hexagonal InN(11-20)/tetragonal Rb2HgO2(001) | ML-r²SCAN+rVV10 (remark: this method failed a lab check) | separation work: 0.64 J/m²
Pnma Sr3SiO(100) on Pm-3n Nb3Sn(100), fit 3 | ML-r²SCAN+rVV10 (remark: this method failed a lab check) | separation work: 1.72 J/m²
orthorhombic Zn2SnO4(001) [spinel (100)]/tetragonal ZnGa2Te4(100) | ML-r²SCAN+rVV10 (remark: this method failed a lab check) | separation work: 0.38 J/m²
R-3c AlF3(10-14) on Pm-3m LaCd(100), fit 2 | ML-r²SCAN+rVV10 (remark: this method failed a lab check) | separation work: 1.54 J/m²
PbFCl-type BaHCl(101)/fcc Cu(111) | ML-r²SCAN+rVV10 (remark: this method failed a lab check) | separation work: 0.98 J/m²
monoclinic MoO2(10-1)/cubic SrPd2(111) | ML-r²SCAN+rVV10 (remark: this method failed a lab check) | separation work: 1.89 J/m²
orthorhombic ZrGe2(010)/defect chalcopyrite ZnAl2Se4(100) | ML-r²SCAN+rVV10 (remark: this method failed a lab check) | separation work: 1.13 J/m²
F-43m ScNiSb(100) on P42/mnm ZnF2(100) | ML-r²SCAN+rVV10 (remark: this method failed a lab check) | separation work: 1.32 J/m²
orthorhombic ZrSi(111)/tetragonal RbN3(112) | ML-r²SCAN+rVV10 (remark: this method failed a lab check) | separation work: 0.66 J/m²
I4/mcm Ba3TiS5(001) on Pnma TiSi(110) | ML-r²SCAN+rVV10 (remark: this method failed a lab check) | separation work: 1.03 J/m²
cubic CsPbCl3(110)/tetragonal BaTiO3(100) | ML-r²SCAN+rVV10 (remark: this method failed a lab check) | separation work: 0.71 J/m²
P21/m TaSe3(001) on P-4m2 Ga2AsP(100) [zincblende (110)] | ML-r²SCAN+rVV10 (remark: this method failed a lab check) | separation work: 0.35 J/m²
cubic CoSi2(111)/cubic GaAs(111)B | ML-r²SCAN+rVV10 (remark: this method failed a lab check) | separation work: 1.77 J/m²
orthorhombic RuB2(110)/orthorhombic RuSb2(101), coincidence cell 3 | ML-r²SCAN+rVV10 (remark: this method failed a lab check) | separation work: 2.52 J/m²
cubic Ca(111)/orthorhombic Ag2SeO4(111) | ML-r²SCAN+rVV10 (remark: this method failed a lab check) | separation work: 4.87 J/m²
tetragonal Nb21S8(110)/SiO2(001) [I-42d] | ML-r²SCAN+rVV10 (remark: this method failed a lab check) | separation work: 2.58 J/m²
rock-salt PaN(110)/CsCl-type TlCl(110) | ML-r²SCAN+rVV10 (remark: this method failed a lab check) | separation work: 1.33 J/m²
tetragonal CuBSe2(103)/monoclinic Nb2O5(100) | ML-r²SCAN+rVV10 (remark: this method failed a lab check) | separation work: 0.61 J/m²
orthorhombic BaSiN2(010)/fcc Ga(111), coincidence cell 2 | ML-r²SCAN+rVV10 (remark: this method failed a lab check) | separation work: 0.53 J/m²
cubic RbCaF3(110)/trigonal CaMg2N2(10-11), coincidence cell 3 | ML-r²SCAN+rVV10 (remark: this method failed a lab check) | separation work: 0.64 J/m²
orthorhombic Cr3C2(001)/tetragonal Ba2OTe(001), coincidence cell 2 | ML-r²SCAN+rVV10 (remark: this method failed a lab check) | separation work: 0.96 J/m²
hexagonal BN(0001)/cubic TiN(100) | ML-r²SCAN+rVV10 (remark: this method failed a lab check) | separation work: 0.52 J/m²
δ-NbN(100)/cubic CdF2(110), coincidence cell 2 | ML-r²SCAN+rVV10 (remark: this method failed a lab check) | separation work: 1.69 J/m²
Fm-3m VN(100) on Fm-3m ZrN(100) | ML-r²SCAN+rVV10 (remark: this method failed a lab check) | separation work: 2.00 J/m²
P4/nmm SrHCl(001) on Pnma Cs2S(100) | ML-r²SCAN+rVV10 (remark: this method failed a lab check) | separation work: 0.13 J/m²
cubic C(100)/orthorhombic LaGaO3(100) | ML-r²SCAN+rVV10 (remark: this method failed a lab check) | separation work: 2.84 J/m²
fcc Al(100)/trigonal MgI2(0001) | ML-r²SCAN+rVV10 (remark: this method failed a lab check) | separation work: 0.23 J/m²
orthorhombic HfSi2(010)/cubic SnTe(100) | ML-r²SCAN+rVV10 (remark: this method failed a lab check) | separation work: 1.64 J/m²
trigonal La2O3(01-11)/orthorhombic MgB4(100) | ML-r²SCAN+rVV10 (remark: this method failed a lab check) | separation work: 1.18 J/m²
trigonal V6C5(0001)/tetragonal TiSb2(110) | ML-r²SCAN+rVV10 (remark: this method failed a lab check) | separation work: 3.25 J/m²
I41/amd Sn(101) on Pm-3m LiTl(100) | ML-r²SCAN+rVV10 (remark: this method failed a lab check) | separation work: 1.24 J/m²
bcc Nb(110)/ilmenite-type CaSnO3(0001) | ML-r²SCAN+rVV10 (remark: this method failed a lab check) | separation work: 1.30 J/m²